ML estimates for materials that may not exist.

formula, space group, system, method, remark, E(0/+1) - E_VBM [eV]
GeO2, P42/mnm, Nb on Ge's site, ML-HSE06 hybrid DFT, further charges may be stable, 3.1
tetragonal H8N2Se, "I41md, #109", Se vacancy defect (VSe), ML-r2SCAN with HSE06 band edges, further charges may be stable, 1.8
monoclinic Ga2Si5O13, "C2/c, #15", Ga vacancy defect (VGa), ML-r2SCAN+rVV10 with HSE06 band edges, further charges may be stable, 1.3
monoclinic In2BaO4, "P21/m, #11", Dy substitutional on Ba (DyBa), ML-HSE06 hybrid DFT, further charges may be stable; 4f levels left out, 3.7
triclinic MoNdO4Br, "P-1, #2", F substitutional on O (FO), ML-r2SCAN with HSE06 band edges, further charges may be stable; 4f levels left out, 1.9
orthorhombic NbCsB2O6, "Pmn21, #31", F substitutional on O (FO), ML-HSE06 hybrid DFT, further charges may be stable, 3.9
monoclinic W2SeS3, "Pm, #6", Re substitutional on W (ReW), ML-r2SCAN+rVV10 with HSE06 band edges, further charges may be stable, 1.1
MgO (magnesia), -, Ho substitutional on Mg (HoMg), ML-PBE0, further charges may be stable; 4f levels left out, 7.0
tetragonal BiLa3O6, "P4/mmm, #123", La self-interstitial (La_i), ML-HSE06 hybrid DFT, further charges may be stable, 2.3
ZnIn2Te4, Fd-3m, interstitial In, ML-HSE06 hybrid DFT, further charges may be stable, 0.6
CaMg2N2, P-3m1, O on N's site, ML-HSE06 hybrid DFT, further charges may be stable, 3.3
trigonal Cu7Si4AgPb4S16, "P3221, #154", Br substitutional on S (BrS), ML-r2SCAN with HSE06 band edges, further charges may be stable, 1.9
cubic GaCuIrTa, "F-43m, #216", W substitutional on Ta (WTa), ML-HSE06 hybrid DFT, further charges may be stable, 0.8
orthorhombic AlCa3P3, "Pnma, #62", Mn substitutional on Al (MnAl), ML-r2SCAN with HSE06 band edges, further charges may be stable, 0.3
CoAs3, Im-3, Mo on As's site, ML-r2SCAN with HSE06 band edges, further charges may be stable, 0.0
orthorhombic SnAl4O7, "Pmn21, #31", Ca substitutional on Sn (CaSn), ML-r2SCAN with HSE06 band edges, further charges may be stable, 0.6
monoclinic Ag4Rb2S3, "C2/m, #12", Sr substitutional on Ag (SrAg), ML-r2SCAN with HSE06 band edges, further charges may be stable, 0.9
orthorhombic OsFr3H7, "Fmm2, #42", C substitutional on Fr (CFr), ML-HSE06 hybrid DFT, further charges may be stable, 2.1
tetragonal CdNaAgSiSe4, "I-4, #82", Sr substitutional on Ag (SrAg), ML-HSE06 hybrid DFT, further charges may be stable, 2.0
monoclinic AlAsS4, "C2/m, #12", S vacancy defect (VS), ML-HSE06 hybrid DFT, further charges may be stable, 0.7
SnS2, R-3m, Mn on Sn's site, ML-DD-RSH-CAM, further charges may be stable, 0.1
monoclinic AgLaSrTe3, "P21/m, #11", Sm substitutional on Sr (SmSr), ML-DD-RSH-CAM, further charges may be stable; 4f levels left out, 1.5
tetragonal BeGeN2, "I-42d, #122", Bi substitutional on Ge (BiGe), ML-r2SCAN with HSE06 band edges, further charges may be stable, 2.9
Suzuki phase CdNa6Cl8, -, In substitutional on Cd (InCd), ML-HSE06 hybrid DFT, further charges may be stable, 3.9